Machine-learning estimates, not calculations

P4/mmm NbIr(101) on R-3c Cr2O3(0001) by ML-estimated r2SCAN+rVV10 (remark: this method failed a lab check: work of separation) -> work of separation 3.03 J/m²
F-43m TiCoSb(110) on P4/nmm LaCuOSe(100) by ML-estimated r2SCAN+rVV10 -> work of separation 1.54 J/m²
rhombohedral Sb (01-15) grown on trigonal CaIr2P2 (10-10) by ML-estimated r2SCAN+rVV10 (remark: this method failed a lab check: work of separation) -> work of separation 1.28 J/m²
Pca21 HfO2(100) on R-3c IrF3(10-14) by ML-estimated r2SCAN+rVV10 -> work of separation 2.47 J/m²
hexagonal V2AlC (0001) grown on wurtzite-stannite Cu2CdSiSe4 (010) by ML-estimated r2SCAN+rVV10 (remark: this method failed a lab check: work of separation) -> work of separation 2.55 J/m²
R-3m NaN3(11-20) on P-3m1 HfS2(0001) by ML-estimated r2SCAN+rVV10 -> work of separation 0.26 J/m²
hexagonal Ru (0001) grown on face-centered cubic Al (100) by ML-estimated r2SCAN+rVV10 -> work of separation 4.66 J/m²
tetragonal PaAs2 (001) grown on rhombohedral B13C2 (0001) by ML-estimated r2SCAN+rVV10 -> work of separation 2.25 J/m²
columbite-type MgNb2O6 (100) grown on hexagonal InGaO3 (0001) by ML-estimated r2SCAN+rVV10 -> work of separation 1.25 J/m²
3C-Ag (110) grown on orthorhombic ZrGe2 (021) by ML-estimated r2SCAN+rVV10 -> work of separation 1.82 J/m²
P21/c Sr2B2O5(001) on P21/m HfSe3(001) by ML-estimated r2SCAN+rVV10 -> work of separation 0.35 J/m²
tetragonal Hf2Ge (112) grown on monoclinic Ta2O5 (100) by ML-estimated r2SCAN+rVV10 (remark: this method failed a lab check: work of separation) -> work of separation 2.24 J/m²
tetragonal PdSe (001) grown on monoclinic Al2O3 (100) by ML-estimated r2SCAN+rVV10 -> work of separation 0.45 J/m²
monoclinic Sr2Ru3O10 (100) grown on A15 Nb3Au (111) by ML-estimated r2SCAN+rVV10 -> work of separation 4.19 J/m²
tetragonal CrO2 (101) grown on full-Heusler Co2MnAl (111) by ML-estimated r2SCAN+rVV10 -> work of separation 3.55 J/m²
hexagonal close-packed Lu (10-11) grown on hexagonal CaAgP (10-10) by ML-estimated r2SCAN+rVV10 (remark: this method failed a lab check: work of separation) -> work of separation 2.74 J/m²
B1 HoS (100) grown on orthorhombic Sb2Se3 (100) by ML-estimated r2SCAN+rVV10 (remark: this method failed a lab check: work of separation) -> work of separation 0.94 J/m²
Pm-3m HfRu(110) on P42/mnm TiO2(100) by ML-estimated r2SCAN+rVV10 (remark: this method failed a lab check: work of separation) -> work of separation 2.12 J/m²
monoclinic Al2O3 (100) grown on olivine-type BeAl2O4 (100) by ML-estimated r2SCAN+rVV10 -> work of separation 1.64 J/m²
body-centered cubic Nb (110) grown on orthorhombic Mo2C (010) by ML-estimated r2SCAN+rVV10 -> work of separation 4.92 J/m²
P63/mmc Pt2B(0001) on P-31c Ti3O(0001) by ML-estimated r2SCAN+rVV10 -> work of separation 5.96 J/m²
R3m MoS2(0001) on Cmc21 Ge2ON2(110) by ML-estimated r2SCAN+rVV10 -> work of separation 0.37 J/m²
cubic ZnSe (110) grown on tetragonal ZnGeAs2 (101) by ML-estimated r2SCAN+rVV10 -> work of separation 0.65 J/m²
cubic ZrRu (110) grown on hexagonal TaSi2 (0001) by ML-estimated r2SCAN+rVV10 -> work of separation 4.35 J/m²